Estimated by a model fitted to DFT

PtIn₂(110) [Fm3̄m] with a Ti₂GaN(0001) [P6₃/mmc] overlayer by ML-r²SCAN+rVV10 → work of separation 3.48 J/m²